Neural-network predictions for real and hypothetical materials (not simulated directly):

[ML-r²SCAN+rVV10] Li4BaBi2 [R-3m], at 300 K: wave-like tunneling share of κL in percent = 2.6
[ML-DFT (r2SCAN)] La3CuGeSe7 [P63, hexagonal], at a temperature of 300 K: wave-like tunneling share of κL in percent = 9.8
[ML-DFT (r2SCAN)] Y2Ge7S7O10 [P4/nmm, tetragonal], at a temperature of 300 K: wave-like tunneling share of κL in percent = 20.6
[ML-r²SCAN+rVV10] Sr3SnTe4 [P4/mmm, tetragonal], at a temperature of 300 K: wave-like tunneling share of κL in percent = 6.5